Machine-learning estimates, not calculations

zinc-blende GaP, interstitial Ge atoms carrying total charge +2 by ML-predicted HSE06 → hopping barrier for long-range diffusion 1.46 eV
GaSb, interstitial Ar in the 0 charge state, zinc-blende by ML-HSE06 → energy barrier for diffusion (excluding formation) 0.92 eV
silicon, As_Si with a neighbouring V_Si in the +2 charge state by estimated r2SCAN → long-range migration barrier 1.5 eV
Sc2O3 (Ia-3), +1 state of diffusing Co interstitials, bixbyite by ML-HSE06 → energy barrier for diffusion (excluding formation) 1.35 eV